Approximate values: calculated results with some random noise added.

According to approximate r²SCAN, the vacancy formation energy (E$_{vf}$) for vacancy-mediated vanadium diffusion on the Ni sublattice in Ni equals 1.60 eV.
Applied to Al on Hf's site next to Al on Zr's site in HfZrO4 (Pc, an ordered alloy) (remark: the host may rearrange around Al_Hf–Al_Zr(0)), approximate HSE gives the charge-state transition level (0/2-) under the CBM as about 4.2 eV.
Here the impurity segregation energy (interface minus bulk Si$_{0.5}$Ge$_{0.5}$) for Sb substituting for Ge or Si at the interface between Si$_{0.5}$Ge$_{0.5}$ and the Ge(001) substrate (1.55×10¹⁴ per cm²) (remark: the alloy is an ordered stand-in) is given by approximate r²SCAN as 0.02 eV.
Going by approximate r²SCAN (VASP, relaxed), the ΔSBH for electrons for Si-site B at the junction of amorphous Ni$_{0.50}$Si$_{0.50}$ with Si (sample no. 4, layer 1, site no. 4, local environment: 2 Ni, 2 Si) should be about 0.06 eV.
In approximate HSE, the metastable charge-state transition level (2+/1+) under the CBM associated with La substituting for Zr complexed with La substituting for Zr in monoclinic ZrO$_2$ (P2$_1$/c, #14) (remark: the host may rearrange around La_Zr–La_Zr(+2)) is 5.3 eV.
According to approximate r²SCAN, the shift in band alignment of Si$_{0.5}$Ge$_{0.5}$ with respect to germanium for interstitial O at the Si$_{0.5}$Ge$_{0.5}$/Ge(001) interface (0.78×10¹⁴ per cm²) (remark: the alloy is an ordered stand-in) equals 0.0 eV.
The approximate r²SCAN with HSE06 band edges number for the Schottky barrier to the valence band of an YPd$_3$ contact to diamond(110) (remark: this method failed its lab check) is about 1.25 eV.
The approximate r²SCAN prediction for the E(Ga site, bulk In$_{0.25}$Ga$_{0.75}$As) − E(main interface site) of Sc in place of Ga or In at the interface of In0.25Ga0.75As on GaAs(001) (1.56×10¹⁴ per cm²) is -0.03 eV.
The approximate r²SCAN impurity-vacancy binding energy (positive for attraction) for V$_{\mathrm{W}}$-mediated Mg$_{\mathrm{W}}$ diffusion in W is 0.2 eV.
For Mg on Hf's site next to S on O's site in monoclinic HfO2 (P21/c), the binding energy E$_b$ (isolated defects minus complex) for Mg$_{\mathrm{Hf}}$ (q = -2) + S$_{\mathrm{O}}$ (q = +2) -> (Mg$_{\mathrm{Hf}}$–S$_{\mathrm{O}}$) (q = 0) expected from approximate PBE0 is 2.12 eV.
